Estimates for ideal, clean interfaces

Task: estimate the estimated r²SCAN+rVV10 result for BaCl2(100) on SnO2(110).
Answer: work per unit area to separate the interface into two free surfaces 0.85 J m⁻²

Task: estimate the estimated r²SCAN+rVV10 result for FeCo(110) on TiO(001).
Answer: work per unit area to separate the interface into two free surfaces 3.08 J m⁻²

Task: estimate the estimated r²SCAN+rVV10 result for Pt2B(0001) on Bi2O2Te(101) (remark: this method failed a lab check: work of separation).
Answer: work per unit area to separate the interface into two free surfaces 1.61 J m⁻²

Q: What does estimated r²SCAN+rVV10 give for AgCoO2(0001) on K2SiF6(111)?
A: The work per unit area to separate the interface into two free surfaces is 0.35 J m⁻².